Estimates, from a fitted model

# ML-estimated C_12 [gigapascals]; ML-estimated thermal expansion coefficient [10⁻⁶/K]
C₀.₉₉₇₇Au₀.₀₀₂₃ is 130 1.1
Ni₀.₉₄Au₀.₀₆ intermetallic is 140 13.1
Mo₃Sb₆.₁₅Te₀.₈₅ is 75 10.9
Mo₅PC₂ is 200 7.0
Al₈LuZn₄ intermetallic (No. 139) is 48 16.7
Li₂O₀.₉Se₀.₁ is 28 23.6
NbB12 is 140 6.5
Mg3Ga is 27 23.8
Fe₀.₃₇Ni₀.₆₃ intermetallic is 140 11.6
lutetium thulium vanadium oxide (Lu₀.₇₅Tm₀.₂₅VO₄) is 56 4.7
Mn0.8B1.2 is 140 9.4
ordered K₀.₅Cs₀.₅Cl is 7.9 40.4
Al₀.₆₈Ga₀.₁₂Co₆.₃₂W₀.₈₈ intermetallic is 170 11.0
Sr4Mg2Ge2RuO12 is 90 10.0
Ni₃K₅As₂F₂₁ is 29 25.4
Ge0.1Ca0.9O is 62 12.9
rubidium erbium bromide (Rb₃ErBr₆) is 8.0 34.7
Sr₉Sc₃₈ intermetallic is 29 13.5
KBr₀.₅₂Cl₀.₄₈ is 7.3 38.6
lithium holmium oxide (LiHoO₂) is 73 11.8
aluminum arsenide (Al₀.₉₉As₀.₀₁) is 57 21.9
hafnium holmium oxide (Hf₀.₃Ho₀.₇O₁.₉₀₉) is 110 8.5
MoNbTi is 130 7.5
silver magnesium niobium oxide (AgMgNbO₄) is 100 8.2
sodium palladium bromide (Na₂PdBr₆) is 13 37.1
Nb0.61Mo0.39 is 140 6.9
Ga₂SiSe is 47 7.2
Co₄MnSiB₂ is 170 10.1
LuNi4Ge is 120 12.1
Ca3Zn6Cd11Pt4 is 60 18.5
magnesium iridium fluoride (MgIr₂F₁₀) is 16 18.9
B₅.₉₉Ni₀.₀₁As is 80 5.3